Estimates, from a fitted model

# ML-estimated a-axis lattice constant [Angstrom]
cubic Nb$_{3}$Ir$_{0.2}$Au$_{0.8}$ (Pm$\bar{3}$n): 5.42
Rh3Pd2Nd (P6/mmm, #191): 4.93
cubic Ho$_{0.9}$Er$_{0.1}$Ce (Pm$\bar{3}$m): 4.05
tetragonal BaEu$_{2}$CoO$_{5}$ (P4/mbm): 6.8
cubic Ir$_{0.73}$Cu$_{0.27}$ (Fm$\bar{3}$m): 3.93
hexagonal Nd$_{3}$GaNiO$_{7}$ (P6$_{3}$): 7.9
rhombohedral KInO$_{2}$ (R$\bar{3}$c): 3.51
Sr5Y2SnAl2O13 (P63/mmc): 8.1
K1.77Rb1.23Sb2Au3 (R-3m): 6.29
rhombohedral LiIrO$_{2}$ (R$\bar{3}$m): 3.06
trigonal Zn$_{3}$Al$_{2}$S$_{6}$ (P3m1): 3.69
hexagonal MnPt$_{6}$O$_{8}$ (P6$_{3}$mc): 5.79
tetragonal TbAuP$_{2}$ (P4/nmm): 3.89
rhombohedral Cs$_{3}$NaFeCl$_{6}$ (R$\bar{3}$c): 11.7
trigonal Hg$_{0.6435}$Cd$_{0.0065}$Sn$_{1.07}$Sb$_{1.99}$Te$_{5}$ (P$\bar{3}$m1): 4.38
cubic BaMg$_{2}$ZnO$_{4}$ (Fm$\bar{3}$m): 6.7
rhombohedral Ni$_{3}$Ge$_{6}$Au (R$\bar{3}$m): 4.03
rhombohedral Pr$_{2}$Mn$_{1.02}$Fe$_{15.98}$ (R$\bar{3}$m): 8.1
trigonal K$_{1.52}$Fe$_{4}$O$_{7}$H$_{0.48}$ (P$\bar{3}$1m): 6.13
hexagonal YbCo$_{5}$ (P6/mmm): 5.08
hexagonal V$_{4}$AlN$_{2.152}$C$_{0.538}$ (P6$_{3}$/mmc): 3.00
cubic Y$_{0.26}$Zr$_{0.74}$Fe$_{2}$ (Fd$\bar{3}$m): 7.4
cubic CaCuFe (Fd$\bar{3}$m): 6.8
tetragonal ZnInAlTe$_{4}$ (I$\bar{4}$): 6.08